Machine-learning estimates, not calculations

compound & symmetry & case & functional & remark & result \\
\hline
wurtzite AlN & - & C at an Al site next to substitutional Y on the Al sublattice & ML-predicted HSE06 & - & binding energy of the -3 complex 1.04 eV \\
diamond-cubic Ge & - & vacancy left by a missing Ge atom and substitutional Te on the Ge site side by side & surrogate HSE06 & shallow levels aren't counted & transition level for +1/0 relative to the VBM 0.02 eV \\
Hf0.5Zr0.5O2 in hafnia's polar orthorhombic form, with Hf and Zr in alternate (001) planes & - & N at a site normally held by O in the first coordination shell of Zn at a site normally held by Hf & ML-predicted HSE06 & shallow levels aren't counted & location of ε(+5/+3) above the valence band edge 0.91 eV \\
beta-Ga2O3 & - & O vacancy paired with a Ga interstitial & ML-estimated HSE06 & - & charge-neutral pair binding energy 1.12 eV \\
α-Al2O3 & - & Ga_Al-Ta_Al complex & estimated HSE06 & - & charge-neutral pair binding energy 0.23 eV \\
bixbyite In2O3 & Ia-3 & complex of an interstitial Mn atom and F on the O sublattice at nearest-neighbour separation & ML-predicted HSE06 & - & fixed-charge binding energy for F_O(+1) + Mn_i(+2) → F_O–Mn_i(+3) -0.71 eV \\
wurtzite GaN & - & Re_Ga substitutional defect and the Li interstitial on neighbouring sites & estimated HSE06 & shallow levels aren't counted & transition level above valence band (+3/+2) 1.09 eV \\
HfO2 & Pca21 & interstitial Ti diffusion, polar orthorhombic, charge +1 & surrogate HSE06 & - & rate-limiting migration barrier 2.7 eV \\